Estimates, from a fitted model

For each compound: ML-estimated direct gap [eV]; ML-estimated total thermal conductivity [W/(cm K)]
Ca3Ag2Sn2Se8: 1.8 0.0065
Cr0.08Ni0.92WO4: 2.8 0.040